Estimates, from a fitted model

# ML-estimated Debye characteristic temperature [kelvin]
SnCu₂MnS₂Se₂ | 239
TiB₁.₈₉Si₀.₀₈ | 1163
Sr3DyRu2S9 (space group P63/mmc) | 273
Tl₄CdH₄O₆ | 160
Pd₂HfEr₂ (space group P4/mbm, tetragonal) | 176
Ge₂O₃Sb₂Te₂ | 217
Mo₅PGa₂ | 404
LaCeCo4 | 221
Sr₃Na₁₂Ge₃Sb₂S₂₀ | 260
Ir₂Ni₁₅S₁₅ | 371
La₂Se₂.₃₂S₀.₆₈ | 247
CdCl (cadmium monochloride) | 160
Ba₀.₈₄Sr₀.₁₆Pb₃ | 130
Cr₁.₇₇Fe₀.₂₃As | 361
Sb₂PdCo (space group P6₃/mmc, hexagonal) | 271
Zr₃.₇₈Sn₀.₂₂ | 267